Approximate values: calculated results with some random noise added.

If you need the pair binding energy (Fermi level at the valence band maximum, positive means attraction) for an O–Y defect pair (O_N–Y_Al) in wurtzite aluminum nitride (P63mc, no. 186), approximate hybrid DFT (HSE06) gives about 0.84 eV.
Estimated pair binding energy (Fermi level at the conduction band minimum, positive means attraction) for N on P's site next to interstitial H in zinc-blende InP (F-43m) (approximate hybrid DFT (HSE06)): about 1.57 eV.
For Si on B's site next to interstitial H in BN (F-43m), the approximate DFT (r2SCAN) pair binding energy ((Si_B–H_i)•• formed from Si_B• + H_i•, positive means attraction) is -0.69 eV.
Going by approximate hybrid DFT (HSE06), the pair binding energy ((Al_Hf–Ba_Hf)′ formed from Al_Hf′ + Ba_Hf×, positive means attraction) for Al on Hf's site next to Ba on Hf's site in monoclinic HfO2 (P21/c) (remark: the host may rearrange around Al_Hf–Ba_Hf(-1); the host may rearrange around Ba_Hf(0)) should be about 2.14 eV.
Q: What is the approximate hybrid DFT (HSE06) pair binding energy ((N_O–Si_Zr)•• formed from N_O•• + Si_Zr×, positive means attraction) for a N–Si defect pair (N_O–Si_Zr) in baddeleyite (zirconium dioxide)? A: about 1.67 eV.
Result for La on Hf's site next to Mg on Hf's site in HfO2 (Pca21) (remark: the host may rearrange around Mg_Hf(+1)), approximate DFT (r2SCAN) level, pair binding energy ((La_Hf–Mg_Hf)× formed from La_Hf′ + Mg_Hf•, positive means attraction): about 0.86 eV.
[approximate hybrid DFT (HSE06)] The pair binding energy ((Al_Ga–Zn_Ga)′ formed from Al_Ga× + Zn_Ga′, positive means attraction) for an Al–Zn defect pair (Al_Ga–Zn_Ga) in monoclinic gallium(III) oxide is about 0.04 eV.
Using approximate hybrid DFT (HSE06), we find that the pair binding energy ((Ti_Mo–Vac_Mo)× formed from Ti_Mo× + Vac_Mo×, positive means attraction) for a Ti–vacancy defect pair (Ti_Mo–Vac_Mo) in molybdenite (molybdenum disulphide) (P63/mmc, no. 194) is about 1.03 eV.
Result for a Zr–Zr defect pair (Zr_Si–Zr_Si) in α-quartz silicon dioxide, approximate DFT (r2SCAN) level, pair binding energy ((Zr_Si–Zr_Si)′ formed from Zr_Si′ + Zr_Si×, positive means attraction): about -0.12 eV.
Next is an Ag–H defect pair (Ag_Cd–H_i) in zinc-blende cadmium telluride (F-43m, no. 216), where approximate hybrid DFT (HSE06) puts the pair binding energy (Fermi level in the middle of the gap, positive means attraction) at about 0.65 eV.
